ML estimates for real and hypothetical materials.

With ML-r2SCAN+rVV10 with HSE06 band edges, we obtain for a LiBr(110)/hexagonal BN(0001) heterostructure a valence offset (film less substrate) of -0.29 eV. With ML-r2SCAN+rVV10 with HSE06 band edges, we obtain for a PrSF(001)/TiO2(110) [P42/mnm] heterostructure, coincidence cell 2 (remark: 4f levels left out) a valence offset (film less substrate) of 1.25 eV. Calculations on a ZnSiO3(010)/LaSF(001) heterostructure with ML-r2SCAN+rVV10 with HSE06 band edges yield a valence offset (film less substrate) of -1.63 eV. With ML-r2SCAN+rVV10 with HSE06 band edges, we obtain for Fm-3m CaF2(111) on R3m ZrCl2(0001), fit 2 a valence offset (film less substrate) of -5.10 eV. With ML-r2SCAN+rVV10 with HSE06 band edges, we obtain for R-3c RhF3(10-14) on P63/mmc MoSe2(0001) a valence offset (film less substrate) of -1.20 eV. Calculations on a Na2S(111)/BeSe(110) heterostructure with ML-r2SCAN+rVV10 with HSE06 band edges yield a valence offset (film less substrate) of 1.46 eV. With ML-r2SCAN+rVV10 with HSE06 band edges, we obtain for a PbO(100)/YFeO3(100) heterostructure a valence offset (film less substrate) of 1.16 eV. Calculations on a BaAgP(10-10)/Te3SeO8(001) heterostructure with ML-r2SCAN+rVV10 with HSE06 band edges yield a valence offset (film less substrate) of 3.38 eV.